non-crystalline Al₂O₃-MgO-TiO₂-SiO₂ (37 mol% Al₂O₃, 15.1 mol% TiO₂ and 4.1 mol% SiO₂, balance MgO); ML-r²SCAN (remark: a learned potential made the glass); predicted band gap including tail states: 3.37 eV
non-crystalline As₅₈Ge₁₂S₁₈Sb₁₂; ML-r2SCAN+D3 (remark: a learned potential made the glass); predicted band gap excluding tail states: 1.31 eV
non-crystalline Si₀.₆₉Ti₀.₃₁O₂; ML-HSE06 (remark: a learned potential made the glass); predicted band gap including tail states: 4.82 eV
non-crystalline As₃₀Ge₁₄Sb₄Te₅₂; ML-r2SCAN+D3 (remark: a learned potential made the glass); predicted band gap excluding tail states: 1.03 eV
non-crystalline As₁₁Ga₂₉S₆₀; ML-HSE06 (remark: a learned potential made the glass); predicted band gap excluding tail states: 2.75 eV
amorphous As64Ta30La6 oxide; ML-HSE06 (remark: a learned potential made the glass); predicted band gap including tail states: 4.59 eV
non-crystalline Ge₃₄Sb₁₆Se₄₀Si₁₀; ML-HSE06 (remark: a learned potential made the glass); predicted band gap excluding tail states: 1.62 eV
non-crystalline Y₂O₃-TeO₂-La₂O₃ (43.4 mol% Y₂O₃ and 3.7 mol% La₂O₃, balance TeO₂); ML-r²SCAN (remark: a learned potential made the glass); predicted band gap including tail states: 3.09 eV
amorphous Si61Ta26Sr13 oxynitride with 20% N; ML-HSE06 (remark: a learned potential made the glass); predicted band gap including tail states: 3.83 eV
non-crystalline SiO₂-La₂O₃-Ta₂O₅-TiO₂ (24.7 mol% La₂O₃, 12.3 mol% Ta₂O₅ and 8.2 mol% TiO₂, balance SiO₂); ML-HSE06 (remark: a learned potential made the glass); predicted band gap including tail states: 5.06 eV
non-crystalline As₁₁S₈₉; ML-r2SCAN+D3 (remark: a learned potential made the glass); predicted band gap excluding tail states: 2.38 eV
non-crystalline As₂₁Ge₄Se₇₅; ML-HSE06 (remark: a learned potential made the glass); predicted band gap excluding tail states: 2.21 eV
amorphous As44Al37Ti19 oxide; ML-r²SCAN (remark: a learned potential made the glass); predicted band gap including tail states: 3.10 eV
non-crystalline Mg₀.₆₈Si₀.₃₂OxNy (N/(N+O) = 0.39); ML-r²SCAN (remark: a learned potential made the glass); predicted band gap including tail states: 2.77 eV
amorphous Si81La19 oxide; ML-r²SCAN (remark: a learned potential made the glass); predicted band gap including tail states: 4.54 eV
amorphous Si77Mg23 oxynitride with 21% N; ML-HSE06 (remark: a learned potential made the glass); predicted band gap including tail states: 4.63 eV
non-crystalline Al₀.₈₄La₀.₁₆O₁.₅; ML-r²SCAN (remark: a learned potential made the glass); predicted band gap including tail states: 4.12 eV
amorphous Ta50Si50 oxynitride with 20% N; ML-r²SCAN (remark: a learned potential made the glass); predicted band gap including tail states: 2.67 eV
non-crystalline SiO₂-TiO₂-Y₂O₃-Al₂O₃ (20 mol% TiO₂, 3.2 mol% Y₂O₃ and 2.1 mol% Al₂O₃, balance SiO₂); ML-r²SCAN (remark: a learned potential made the glass); predicted band gap including tail states: 3.44 eV
amorphous S64Al29Y7 oxynitride with 13% N; ML-r²SCAN (remark: a learned potential made the glass); predicted band gap including tail states: 3.71 eV
amorphous Ta47Si29Al24 oxide; ML-HSE06 (remark: a learned potential made the glass); predicted band gap including tail states: 4.85 eV
non-crystalline Si₀.₇₇La₀.₁₂Al₀.₁₁O₁.₈₈₅; ML-r²SCAN (remark: a learned potential made the glass); predicted band gap including tail states: 4.46 eV
non-crystalline As₃₂S₅₃Si₁₅; ML-r2SCAN+D3 (remark: a learned potential made the glass); predicted band gap excluding tail states: 2.23 eV
non-crystalline Ga₂₅Ge₂₉Sb₉Si₃₇; ML-HSE06 (remark: a learned potential made the glass); predicted band gap excluding tail states: 1.78 eV